Machine-learning estimates, not calculations

3C-SiC, Co_Si-V_Si pair in the +1 charge state by surrogate r2SCAN => energy barrier for diffusion (excluding formation) 5.48 eV